Estimated by a model fitted to DFT

Task: estimate the ML-hybrid DFT (HSE06) result for Zn-vacancy-assisted migration of Zn-site Ag in zinc telluride (-3 charge state).
Answer: migration barrier 1.28 eV

Q: What does ML-hybrid DFT (HSE06) give for F-vacancy-assisted migration of F-site O in orthorhombic yttrium trifluoride (space group Pnma) (-2 charge state)?
A: The migration barrier is 1.57 eV.